Estimates from a network trained on simulations (not simulated directly).

With ML-r²SCAN, we obtain for NbMoGaC (P-3m1) a spin polarization ratio at the Fermi level of 2 %.

Calculations on TiV6Mo5 (Cmmm) with ML-r²SCAN yield a spin polarization ratio at the Fermi level of -5 %.